| crystal | symmetry | case | functional | remark | result |
|---|---|---|---|---|---|
| HSeO$_3$F | P2$_1$2$_1$2$_1$ | - | ML-HSE06 hybrid DFT | - | estimated energy gap 6.0 eV |
| two-layer SnNI | - | - | ML-r2SCAN+rVV10 | this method failed a lab check | W$_{sep}$ 0.23 J m-2 |
| ZnSiP2 | I-42d | interstitial Ga, in the growth that favours it most | ML-r2SCAN with HSE06 band edges | further charges may be stable | formation energy with the Fermi level at midgap 3.3 eV |
| CdGaAsS | I2$_1$2$_1$2$_1$ | (101) slab | ML-r2SCAN+rVV10 | - | surface formation energy 0.7 J m-2 |
| orthorhombic CaSiN$_2$ | - | point defect Li$_{\mathrm{Ca}}$ | ML-HSE06 hybrid DFT | further charges may be stable | charge-state transition level (0/-1) referenced to the VBM 0.3 eV |
| Pmc2$_1$ ScAlN$_2$(010) [wurtzite (10-10)] on Fm$\bar{3}$m YSb(100) | - | - | ML-r2SCAN+rVV10 | this method failed a lab check | ideal work of separation 1.2 J m-2 |
| CaLaRu$_4$As$_4$ | P4/mmm | - | ML-r2SCAN meta-GGA | - | bulk modulus K 103 GPa |
| Ta$_2$Ti$_2$MnAl$_6$Ni | P6$_3$/mmc | - | ML-r2SCAN meta-GGA | - | bulk modulus K 147 GPa |
| Sr2Pd4Al3 | Cmce | (150) surface | ML-DFT (PBEsol) | - | work function Φ 3.2 eV |
| SrPd2SiP | P21/c | (102) surface | ML-r2SCAN+rVV10 | - | work function Φ 3.7 eV |
| amorphous Sb11Ge6Se79Te4 | - | - | ML-r2SCAN+D3 | a learned potential made the glass | estimated bandgap energy with band tails omitted 1.3 eV |
| SrNb$_2$O$_6$ | I4/mmm | (001) slab | ML-r2SCAN meta-GGA | - | VBM depth below vacuum 6.6 eV |
| Rh(110)/ZrS$_2$ monolayer junction | - | - | ML-r2SCAN+rVV10 with HSE06 band edges | this method failed a lab check | electron injection barrier 0.7 eV |
| AgRhSeS6 | C2/c | - | ML-r2SCAN meta-GGA | - | m$_e$* 0.8 m₀ |
| Ca2SbN | C2/c | - | ML-r2SCAN meta-GGA | - | estimated energy gap 0.0 eV |
| GaAs/In$_{0.1875}$Al$_{0.125}$Ga$_{0.6875}$As heterojunction (substrate: GaAs(001)) | - | - | ML-HSE06+SOC | this method failed a lab check | hole barrier from GaAs into In$_{0.1875}$Al$_{0.125}$Ga$_{0.6875}$As 0.0 eV |